Compound & Space group & Functional & Resistivity ρ at 300 K [μΩ cm] \\
\hline
PSTi & Pnma, #62 & ML-r²SCAN & 63 \\
Ga14In2LaOs7 & P63/mmc, #194 & ML-r²SCAN & 107 \\
CuPdPt2 & Imma, #74 & ML-r²SCAN & 8.2 \\
BaCrSe2 & P4/nmm & ML-r²SCAN & 96 \\
CoGa3Sr2 & P63/mmc, #194 & ML-r²SCAN & 62 \\
samarium chromate(V) & I41/amd, #141 & ML-r²SCAN & 64 \\
Hf2SiC & P63/mmc & ML-PBEsol + SOC & 19.0 \\
KSn4Zr2 & Fd-3m, #227 & ML-r²SCAN & 119 \\
Ho4AuAl12 & C2221 & ML-r²SCAN & 25.5 \\
AsRh15Y16 & Fm-3m, #225 & ML-r²SCAN & 16.3 \\
GeMgNi & P4/nmm, #129 & ML-r²SCAN & 16.8 \\
AlBi3Lu2 & P-3m1, #164 & ML-r²SCAN & 38.4 \\